# Approximate values from a learned model for known or invented materials

Crystal, Symmetry, Functional, Remark, Result
Ir2LaP2(1 1 0) surface, C2/c, ML-DFT (r2SCAN), -, work function 3.03 eV
Fe(110)/TeO2(101), -, ML-r2SCAN+rVV10 with HSE06 band edges, -, electron barrier 1.82 eV
Hf14TeH25C7N3O6, P-43n, ML-r2SCAN+rVV10, -, formation energy -1.12 eV/atom
NbGa3/β-Ga2O3(100) Schottky contact, -, ML-DFT (r2SCAN), -, interface energy 1.63 J/m²
a-Sr-Si-Y-O (cation ratio Sr:Si:Y = 67:29:4), -, ML-hybrid DFT (HSE06), a learned potential made the glass, predicted gap with tail states 4.69 eV
W2NaSbO8, P-1, ML-DFT (r2SCAN), -, hole mass 3.4 m_e
MoFe2O6, P21/c, ML-DFT (r2SCAN), -, electronic permittivity by r2SCAN 7.33
Eu3SbMoO6, P-1, ML-DFT (r2SCAN), without LO-TO splitting, highest zone-center phonon 638 cm-1
film of AlGaAs2(100) (P-4m2) [zincblende (110)] on PdTe2(0001) (P-3m1), -, ML-r2SCAN+rVV10, this method failed a lab check, work of separation 0.61 J/m²
PbTi2HfO8, P-42_1m, ML-r2SCAN and HSE06, -, static dielectric constant 68
Ba4P2O, I4/mmm, ML-hybrid DFT (HSE06), -, electronic permittivity 6.88
"amorphous aluminum-arsenic-antimony-selenium (15 at.% Al, 16 at.% As, 20 at.% Sb and 49 at.% Se)", -, ML-r2SCAN+rVV10, a learned potential made the glass, density 4.68 g/cm³